Machine-learning estimates, not calculations

Task: estimate the ML-predicted HSE06 result for a sodium-for-gallium substitution complexed with a fluorine interstitial defect in wurtzite gallium(III) nitride in P6_3mc.
Answer: binding energy (positive if they attract) (Na_Ga(-1) + F_i(+1) → Na_Ga–F_i(0)) 1.8 eV

Task: estimate the ML-predicted HSE06 result for Pd on Si's site next to a vacancy of C in 4H-SiC in P63mc.
Answer: binding energy (positive if they attract) (between neutral defects) 3.82 eV